Estimated by a model fitted to DFT

Compound & Symmetry & Case & Functional & Result \\
\hline
rock-salt MgO & - & Hf on Mg's site next to Hf on Mg's site & ML-estimated HSE06 & binding energy of the pair in charge state -1 0.97 eV \\
HfO2 & Pca21 & S on the O sublattice in the first coordination shell of Li at a site normally held by Hf & ML-predicted HSE06 & pair binding energy (Li_Hf(-1) + S_O(+2) → Li_Hf–S_O(+1)) 4.56 eV \\